Estimates for ideal, clean interfaces

TaGe2 (10-10) [P6_222] on Ba2SnO4 (001) [I4/mmm] / ML-estimated r2SCAN+rVV10 (remark: this method failed a lab check: work of separation) / work per unit area to separate the interface into two free surfaces 1.65 J/m^2